Surrogate-model predictions

## alpha-Al2O3, B on Al's site next to C on Al's site
ML-estimated HSE06 results
remark: shallow levels aren't counted
-1/-3 ionization level above the VBM: 6.23 eV

## silicon, H_i-Li_i pair
surrogate HSE06 results
binding energy (positive if they attract) (between neutral defects): 1.59 eV

## monoclinic HfO2, Cu occupying one Hf site adjacent to Sr on the Hf sublattice
estimated HSE06 results
remark: shallow levels aren't counted
transition level for 0/-1 relative to the VBM: 0.82 eV

## bixbyite In2O3, S in place of one O atom next to Ta replacing an In atom
ML-predicted HSE06 results
remark: shallow levels aren't counted
ε(+8/+4) above the valence band maximum: 0.35 eV

## 3C-SiC, Cd on Si's site next to Ti on C's site
estimated HSE06 results
remark: shallow levels aren't counted
energy of the +2/+1 transition below the conduction band bottom: 1.97 eV

## wurtzite GaN, complex of an Al atom occupying a Ga site and a K_Ga substitution
estimated HSE06 results
binding energy evaluated at mid-gap: 0.13 eV